# Approximate values from a learned model

Calculations on melt-quenched amorphous 84.9SiO$_{2}$–9.5B$_{2}$O$_{3}$–2.2Na$_{2}$O–3.4TiO$_{2}$ (mol%) with ML-r2SCAN+rVV10 (remark: a learned potential made the glass) yield a modulus of elasticity in tension of 54 GPa.

Calculations on Cu$_{2}$B$_{2}$TeS$_{3}$ (C2, #5) with ML-r²SCAN yield an estimated VBM–CBM gap of 1.44 eV.